Surrogate-model predictions

Fd-3m LuIr2(110) on Fm-3m Pb(111)
functional: ML-r2SCAN+rVV10
work per unit area to separate the interface into two free surfaces: 2.7 J/m2

P6/mmm NdGa2 (0001) grown on Pnma Co2Si (100)
functional: ML-r2SCAN+rVV10
work per unit area to separate the interface into two free surfaces: 4 J/m2